Estimated by a model fitted to DFT

formula  symmetry  system  theory  migration barrier [eV]
germania  #136  migration of the B interstitial, rutile, 3+ charge state  ML-predicted r2SCAN  1.04